These calculated values have been blurred a little, so none is exact.

The short answer is that the approximate DFT-HSE06 binding energy (neutral pair from neutral constituents, energy cost of separating the pair) for H_i-H_i in baddeleyite-type hafnium oxide is about 3.72 eV.
Checked the approximate DFT-HSE06 binding energy (neutral pair from neutral constituents, energy cost of separating the pair) for S_O-Na_Zn in zinc oxide (remark: a level of Na_Zn may be missing) and got about 0.24 eV.
Estimated binding energy (neutral pair from neutral constituents, energy cost of separating the pair) for Si_Hf-La_Hf in zircon-type hafnium silicate (approximate DFT-HSE06): about 0.79 eV.
As for N on O's site next to a vacancy of O in cubic Y2O3 (Ia-3), the binding energy (neutral pair from neutral constituents, energy cost of separating the pair) with approximate DFT-HSE06 comes out at 1.99 eV.
Going by approximate DFT-HSE06, the binding energy (neutral pair from neutral constituents, energy cost of separating the pair) for Al on Hf's site next to Ca on Hf's site in monoclinic HfO2 (P21/c) (remark: the host may rearrange around Al_Hf–Ca_Hf(0); the host may rearrange around Ca_Hf(0)) should be about 0.82 eV.
